Approximate values: calculated results with some random noise added.

The value we adopt for the approximate hybrid DFT (HSE06) E_bind for neutral defects (positive means attraction) of a germanium–hydrogen defect pair (Ge_Si–H_i) in diamond cubic silicon (Fd-3m, no. 227) is 0.5 eV.
The E_bind for neutral defects (positive means attraction) obtained with approximate hybrid DFT (HSE06) for a phosphorus–vacancy defect pair (PSe–VSe) in 2H-tungsten diselenide is 0.20 eV.
The E_bind for neutral defects (positive means attraction) for a titanium–yttrium defect pair (TiHf–YHf) in ferroelectric orthorhombic hafnium oxide, according to approximate hybrid DFT (HSE06), is 0.36 eV.
In the approximate hybrid DFT (HSE06) description of a silicon–carbon defect pair (Si_C–C_i) in carbon (Fd-3m, no. 227), the E_bind for neutral defects (positive means attraction) is 1.05 eV.
